ZrS<sub>3</sub>O<sub>2</sub> in P-3m1, vacant oxygen site (VO) by ML-r2SCAN+rVV10 with HSE06 band edges (remark: further charges may be stable) -> (+/0) CTL above the VBM 0.64 eV